Output of a DFT surrogate for materials that may not exist (not first-principles results).

Sn3TlSr (I-4m2) / ML-DFT-r2SCAN / plasma frequency: 4.68 eV
Cu(C4H4Al2)(AlO3)2·2H2O (C2/c) / ML-r²SCAN+rVV10 / bulk modulus: 53 GPa